Properties predicted by machine learning for known or invented materials (not simulated directly):

At the ML-r2SCAN with hybrid band edges level, the amorphous SnO2/WS2 monolayer interface (remark: a learned potential made the glass; this method failed a lab check) shows an electron barrier of -1.8 eV.
At the ML-r2SCAN with HSE06 band edges level, hydrogen in an interstitial position (H_i) in TaAmRa2O6 (space group I4/m, tetragonal) (optimal growth conditions for forming the defect) (remark: further charges may be stable) shows a formation energy with Fermi level in mid gap of 1.1 eV.
At the ML-r2SCAN+rVV10 level, Sr2ThSe4 (space group Pbam) shows a hole mass of 1.3 m_e.
According to ML-r2SCAN+rVV10, ZrSiO4(100) with an Al(001) overlayer (remark: this method failed a lab check) has a work of separation of 0.8 J/m².